README: all listed values are machine-learned estimates of what the stated method would give and should not be cited as calculations or measurements. Some random noise has been added.

Our ML-estimated r2SCAN+rVV10 estimate of the interfacial work of separation (both surfaces relaxed, impurity retained by the one that binds it more strongly) for the Au(001)/Y2SiO5(-111) interface with 0.64 ML of Cl (remark: this method failed a lab check: a work of adhesion's change between two substrates) is 1.2 J m⁻².
Entry for Au(111) on CoSi(110) with 0.55 ML of B trapped beneath the film (remark: this method has passed no lab check, and failed one on pairs that react): ML-estimated r2SCAN+rVV10 interfacial work of separation (both surfaces relaxed, impurity retained by the one that binds it more strongly) = 1.9 J m⁻².
Based on ML-estimated r2SCAN+rVV10, the relaxed adhesion energy (work per area to split the interface, minimized over which surface keeps the impurity) for Ir(001) on Nb2C(01-11) with 0.17 ML of S trapped beneath the film (remark: this method has passed no lab check, and failed one on pairs that react) is estimated at about 3.77 J m⁻².
ML-estimated r2SCAN+rVV10 puts the relaxed film-substrate work of separation for Ti5Si3(10-10) covered first with F at a dose of 5.3e14 cm^-2 and then with V(110) (remark: this method has passed no lab check, and failed one on pairs that react) at about 2.8 J m⁻².
This section concerns Co(0001) on Sn-terminated SrSnO3(010) with 4.1 atoms of N per square nanometre between them (remark: not checked against measurements), whose work of adhesion (energy per area to part the interface into relaxed surfaces, leaving the impurity where the energy is lower) in ML-estimated r2SCAN is 1.07 J m⁻².
The ML-estimated r2SCAN+rVV10 functional places the work of separation (relaxed separated slabs minus the joined interface, per unit area, with the impurity on its preferred side) for a film of CuAu(101) on WO2(100) with 12.3 atoms/nm² of C at the interface (remark: this method has passed no lab check, and failed one on pairs that react) at about 1.19 J m⁻².
Result for the Al3Sc(111)/ZrC(001) stack with F at an areal density of 6.8 nm^-2 between the layers (remark: not checked against measurements), ML-estimated r2SCAN level, interfacial work of separation (both surfaces relaxed, impurity retained by the one that binds it more strongly): 1.07 J m⁻².
System: RuO2(101) covered first with an amount of N equivalent to 2/3 ML and then with Ir(111) (remark: this method has passed no lab check, and failed one on pairs that react); functional: ML-estimated r2SCAN+rVV10; interfacial work of separation: 1.10 J m⁻².
Within the ML-estimated r2SCAN approximation, the work of separation for the V(110)-on-LiTaO3(10-10) interface carrying a sheet density of 1.1e15 P atoms per cm² (remark: not checked against measurements) takes the value 0.24 J m⁻².
